Task: estimate the ML-r2SCAN result for melt-quenched amorphous Sr0.38Al0.27Si0.19Ta0.16O1.565 (remark: a learned potential made the glass).
Answer: predicted gap with tail states 4.2 eV

Task: estimate the ML-r2SCAN result for amorphous Si70Sr23Al7 oxide (remark: a learned potential made the glass).
Answer: predicted gap with tail states 4.4 eV

Task: estimate the ML-r2SCAN+D3 result for melt-quenched amorphous As49Se38Te13 (remark: a learned potential made the glass).
Answer: predicted bandgap without tail states 1.4 eV

Task: estimate the ML-r2SCAN result for melt-quenched amorphous SiMgOxNy (Si:Mg = 92:8, O:N = 95:5) (remark: a learned potential made the glass).
Answer: predicted gap with tail states 4.3 eV

Task: estimate the ML-r2SCAN result for melt-quenched amorphous SiMgOxNy (Si:Mg = 85:15, O:N = 67:33) (remark: a learned potential made the glass).
Answer: predicted gap with tail states 3.6 eV

Q: What does ML-r2SCAN give for melt-quenched amorphous SiYOxNy (Si:Y = 70:30, O:N = 71:29) (remark: a learned potential made the glass)?
A: The predicted gap with tail states is 3.7 eV.

Q: What does ML-HSE06 give for amorphous La73As27 oxide (remark: a learned potential made the glass)?
A: The predicted gap with tail states is 4.9 eV.

Task: estimate the ML-HSE06 result for melt-quenched amorphous SiLaOxNy (Si:La = 55:45, O:N = 76:24) (remark: a learned potential made the glass).
Answer: predicted gap with tail states 4.4 eV

Q: What does ML-HSE06 give for melt-quenched amorphous Ga14Sb26Se37Si14Te9 (remark: a learned potential made the glass)?
A: The predicted bandgap without tail states is 1.7 eV.

Q: What does ML-r2SCAN+D3 give for melt-quenched amorphous As28Ge34Se38 (remark: a learned potential made the glass)?
A: The predicted bandgap without tail states is 1.4 eV.

Task: estimate the ML-r2SCAN result for melt-quenched amorphous SiAlOxNy (Si:Al = 63:37, O:N = 63:37) (remark: a learned potential made the glass).
Answer: predicted gap with tail states 3.6 eV

Task: estimate the ML-HSE06 result for melt-quenched amorphous Y0.75Si0.19Sr0.06O1.565 (remark: a learned potential made the glass).
Answer: predicted gap with tail states 5.1 eV

Q: What does ML-r2SCAN give for amorphous As94La6 oxynitride with 36% N (remark: a learned potential made the glass)?
A: The predicted gap with tail states is 2.4 eV.

Task: estimate the ML-HSE06 result for amorphous Si92Y8 oxynitride with 9% N (remark: a learned potential made the glass).
Answer: predicted gap with tail states 5.1 eV

Task: estimate the ML-r2SCAN result for melt-quenched amorphous Y0.49Si0.42Al0.09O1.71 (remark: a learned potential made the glass).
Answer: predicted gap with tail states 4.6 eV

Q: What does ML-r2SCAN+D3 give for amorphous Ge27Se73 (remark: a learned potential made the glass)?
A: The predicted bandgap without tail states is 1.8 eV.

Task: estimate the ML-r2SCAN+D3 result for amorphous Sb12Te88 (remark: a learned potential made the glass).
Answer: predicted bandgap without tail states 0.9 eV

Task: estimate the ML-HSE06 result for amorphous As78S22 (remark: a learned potential made the glass).
Answer: predicted bandgap without tail states 1.8 eV

Q: What does ML-r2SCAN give for melt-quenched amorphous Si0.56La0.23Mg0.21O1.675 (remark: a learned potential made the glass)?
A: The predicted gap with tail states is 4.5 eV.

Task: estimate the ML-r2SCAN result for melt-quenched amorphous SiLaOxNy (Si:La = 88:12, O:N = 72:28) (remark: a learned potential made the glass).
Answer: predicted gap with tail states 3.4 eV

Q: What does ML-HSE06 give for melt-quenched amorphous Al0.53La0.32Si0.11Ta0.04O1.595 (remark: a learned potential made the glass)?
A: The predicted gap with tail states is 5.4 eV.

Q: What does ML-r2SCAN give for melt-quenched amorphous SiTaLaOxNy (Si:Ta:La = 53:32:15, O:N = 60:40) (remark: a learned potential made the glass)?
A: The predicted gap with tail states is 2.6 eV.

Q: What does ML-r2SCAN+D3 give for melt-quenched amorphous Ge39S18Sb8Te35 (remark: a learned potential made the glass)?
A: The predicted bandgap without tail states is 1.1 eV.

Task: estimate the ML-r2SCAN result for melt-quenched amorphous GaBTiOxNy (Ga:B:Ti = 70:23:7, O:N = 86:14) (remark: a learned potential made the glass).
Answer: predicted gap with tail states 2.8 eV